Estimates, from a fitted model

Columns: ML-estimated direct bandgap [eV]; ML-estimated volume per atom V₀ [Å³]; ML-estimated formation enthalpy [eV/atom]; ML-estimated bulk modulus [GPa]
BaZrCrN3 = 1.26 14.48 -1.28 120
Eu$_{3}$SSe$_{2}$ = 1.76 28.6 -2.36 54
Bi$_{2}$Br$_{7}$K = 3.02 34.2 -1.00 14
GeTe$_{0.64}$Se$_{0.36}$ (Pnma, No. 62) = 0.44 25.6 -0.22 39
O$_{4}$Se$_{3}$W$_{3}$ = 1.10 16.82 -1.35 76
BiClSe = 1.74 27.4 -0.67 30
BaO$_{8}$SbW$_{2}$ (P$\bar{1}$, No. 2) = 3.84 14.44 -2.34 61
ZnAl$_{1.87}$Ga$_{0.13}$O$_{4}$ = 6.43 9.55 -3.01 200
SnS0.72Se0.28 = 1.16 25.0 -0.51 36
C$_{2}$N$_{2}$Ni$_{3}$O$_{5}$Rb$_{2}$ = 3.07 15.39 -1.13 40
BrNdO$_{3}$S = 5.13 17.81 -2.39 45
PrZr3I3N4 = 2.42 21.8 -1.68 51
Ti0.85Ru0.15O2 = 2.15 10.61 -2.97 220
Al$_{8}$As$_{10}$Ga$_{3}$Sb = 1.90 23.2 -0.51 72
Zn$_{1.75}$Sn$_{0.25}$N$_{2}$ = 1.97 11.63 -0.08 150
ClPZr = 1.85 22.9 -1.68 32
Nd$_{2}$Rb$_{2}$Sn$_{2}$Te$_{9}$ = 1.06 37.0 -0.96 19
Ti$_{0.99}$V$_{0.01}$O$_{2}$ = 3.76 10.67 -3.26 210
BaCu$_{3}$O$_{12}$Zr$_{4}$ = 2.27 11.94 -2.86 170
BiS0.5Se0.5I = 1.44 30.9 -0.38 23
Al$_{4}$SiSn$_{4}$ = 1.00 23.9 -0.02 59
NaSiIn = 0.54 24.1 -0.13 36
VEu(MoO4)2 = 1.53 14.08 -2.49 72
As$_{3}$IrP$_{3}$ = 1.21 18.00 -0.41 120